Surrogate-model predictions

Q: What does estimated HSE06 give for the Ga-on-Ge substitution as a nearest neighbour of F at an interstitial site in argutite (GeO2) (remark: shallow levels aren't counted)?
A: The 0/-1 ionization level above the VBM is 0.91 eV.

Q: What does ML-HSE06 give for the Ti_Al-F_i pair in zinc-blende AlAs (remark: shallow levels aren't counted)?
A: The location of ε(+2/0) above the valence band edge is 0.15 eV.

Q: What does estimated HSE06 give for a vacancy on the Ga sublattice next to one Cu atom in place of a host Ga atom in hexagonal GaN (remark: shallow levels aren't counted)?
A: The transition level above valence band (-1/-2) is 1.88 eV.

Q: What does ML-predicted HSE06 give for substitutional molybdenum on the gallium sublattice paired with sulfur replacing an oxygen atom in β-Ga2O3 (space group C2/m) (remark: shallow levels aren't counted)?
A: The energy of the +3/+2 transition above the valence band top is 1.38 eV.

Q: What does ML-estimated HSE06 give for an extra Co atom between lattice sites immediately neighbouring C occupying one La site in rhombohedral LaAlO3 (remark: shallow levels aren't counted)?
A: The transition level above valence band (0/-2) is 3.83 eV.

Q: What does surrogate HSE06 give for substitutional Mn on the Hf site next to the Sn_Hf substitutional defect in polar orthorhombic HfO2 (remark: shallow levels aren't counted)?
A: The -4/-5 ionization level above the VBM is 5.14 eV.

Task: estimate the ML-estimated HSE06 result for the 1NN complex of the Si_N substitutional defect with Y substituting for B in h-BN (space group P63/mmc) (remark: shallow levels aren't counted).
Answer: +2/+1 charge-state transition energy above the VBM 1.5 eV

Task: estimate the estimated HSE06 result for an In_Sn substitution next to a Ni_i interstitial in rutile SnO2 (space group P42/mnm) (remark: shallow levels aren't counted).
Answer: transition level above valence band (+1/0) 2.37 eV

Task: estimate the ML-estimated HSE06 result for a complex of substitutional Re on the Hf sublattice and the Hf vacancy in Hf0.5Zr0.5O2 in hafnia's polar orthorhombic form, with Hf and Zr in alternate (001) planes (remark: shallow levels aren't counted).
Answer: -2/-3 thermodynamic level (from VBM) 3.49 eV

Task: estimate the ML-HSE06 result for a nearest-neighbor pair of Sn at a C site and S in place of one C atom in 4H-SiC (remark: shallow levels aren't counted).
Answer: transition level above valence band (+2/+1) 2.57 eV

Q: What does surrogate HSE06 give for a nearest-neighbor pair of yttrium at a zirconium site and indium on the zirconium site in monoclinic ZrO2 (remark: shallow levels aren't counted)?
A: The transition level above valence band (0/-2) is 1.17 eV.

Q: What does ML-HSE06 give for arsenic in place of one silicon atom next to beryllium on the silicon site in zircon, ZrSiO4 (remark: shallow levels aren't counted)?
A: The thermodynamic charge transition level (0/-1) from the valence band is 1.35 eV.